Estimates for ideal, clean interfaces

Formula & Method & Remark & Work of separation per unit area [J m-2] \\
\hline
MgAg(110) on a SrHg(100) substrate & ML-r2SCAN+rVV10 & - & 1.55 \\
TaTe4(100) on a KYS2(0001) substrate & ML-r2SCAN+rVV10 & this method failed a lab check: work of separation & 0.3 \\
CuAu3(110) on an Ag3PS4(100) substrate & ML-r2SCAN+rVV10 & this method failed a lab check: work of separation & 1.23 \\
P213 PdGa(100) on Pnma Sr3GeO(010) & ML-r2SCAN+rVV10 & this method failed a lab check: work of separation & 1.53 \\
BaZnOS(010) on a Cu2S(101) substrate & ML-r2SCAN+rVV10 & - & 0.55 \\
K(110) on a NiSb2(101) substrate & ML-r2SCAN+rVV10 & - & 1.09 \\
MoP(0001) on a W2B(101) substrate & ML-r2SCAN+rVV10 & - & 5.89 \\
NiSi2(110) on a Sc2Se3(001) substrate & ML-r2SCAN+rVV10 & this method failed a lab check: work of separation & 0.85 \\